compound & symmetry & case & functional & lattice thermal diffusivity [mm²/s] \\
\hline
SrCdOSe & P6₃mc & at a temperature of 300 K & ML-r²SCAN & 1.99 \\